Calculated results with some random noise added

compound & symmetry & system & theory & remark & result \\
\hline
zinc-blende SiC & - & phosphorus–carbon complex (P_Si–C_Si) & approximate HSE06 & - & E_bind ((C_Si-P_Si) (q = +1) from C_Si (q = 0) + P_Si (q = +1), isolated defects minus complex) 0.02 eV \\
o-HfO2 & Pca21 & aluminum–aluminum complex (Al_Hf–Al_Hf) & approximate HSE06 & - & E_bind (Fermi energy at mid-gap, isolated defects minus complex) 0.41 eV \\
wurtzite GaN & P63mc & magnesium–fluorine complex (Mg_Ga–F_N) & approximate HSE06 & - & E_bind (Fermi energy at the conduction band edge, isolated defects minus complex) 0.54 eV \\
monoclinic ZrO2 & P21/c & Ge on Zr's site next to N on O's site & approximate HSE06 & the host may rearrange around N_O(+3) & E_bind ((Ge_Zr-N_O) (q = +3) from Ge_Zr (q = 0) + N_O (q = +3), isolated defects minus complex) 2.63 eV \\